* Y<sub>3</sub>NiRu in Pmmn, one nickel and one ruthenium atom with their lattice sites swapped, charge: 0: ML-r²SCAN site-exchange energy for two neighboring atoms 0.06 eV
* trisodium antimonate (Na<sub>3</sub>SbO<sub>4</sub>) in Pmn2<sub>1</sub>: ML-HSE06 optical dielectric constant 2.48
* Ba<sub>3</sub>ZnAg<sub>6</sub>Se<sub>7</sub> in P-1: ML-r2SCAN+rVV10 B<sub>0</sub> 48.7 GPa
* amorphous Ta58Si33Ti9 oxide: ML-r2SCAN with HSE06's shift (remark: a learned potential made the glass; this method failed a lab check) estimated band gap energy by the Tauc method 4.70 eV
* AlBe on amorphous Al2O3 with 7 O/nm² between them: ML-r²SCAN (remark: a learned potential made the glass) unrelaxed W<sub>sep</sub> 2.95 J/m²
* SiSeS in P21/c, C on S's site: ML-HSE06 (remark: further charges may be stable) charge-state transition level (0/-1) referenced to the VBM 1.74 eV
* magnesium wolframate (MgWO<sub>4</sub>) in P2/c: ML-r2SCAN+U (remark: without LO-TO splitting) highest optical phonon frequency at Γ 920 cm⁻¹
* Be3Cu2In3 in P-62m: ML-r²SCAN r2SCAN plasma frequency 6.23 eV
* Zn(0001) on Ti5Si3(10−10) (Mn5Si3 structure): ML-r2SCAN+rVV10 (remark: this method failed a lab check) reversible work per unit area to separate the interface into two free surfaces 2.32 J/m²
* AlAs<sub>1−x</sub>Sb<sub>x</sub> (x = 0.875)/In<sub>0.0625</sub>Al<sub>0.875</sub>Ga<sub>0.0625</sub>Sb heterojunction, (001) orientation, at the in-plane lattice constant of InAs<sub>0.75</sub>P<sub>0.25</sub>: ML-HSE06 + SOC (remark: this method failed a lab check) valence-band edge of AlAs<sub>0.125</sub>Sb<sub>0.875</sub> above that of In<sub>0.0625</sub>Al<sub>0.875</sub>Ga<sub>0.0625</sub>Sb -0.19 eV
* Tb<sub>6</sub>Mg<sub>23</sub> in Fm-3m: ML-r²SCAN B<sub>0</sub> 41.8 GPa
* TiTa<sub>8</sub>Nb<sub>2</sub> in C2/m: ML-r²SCAN unscreened plasma frequency 5.37 eV